| Compound | Functional | Remark | n-type Schottky barrier height [eV] |
|---|---|---|---|
| monolayer HfSe2 on TiN(100) | ML-r2SCAN+rVV10 with HSE06 band edges | this method failed a lab check | 0.14 |